# Output of a DFT surrogate for possibly hypothetical materials

ML-r²SCAN run on Th2U2C3F(0 1 0) slab (space group Pccm) finished: work function = 2.41 eV
ML-r²SCAN+rVV10 run on InBi6RhSe12 (space group Ccce) finished: me* = 0.33 m0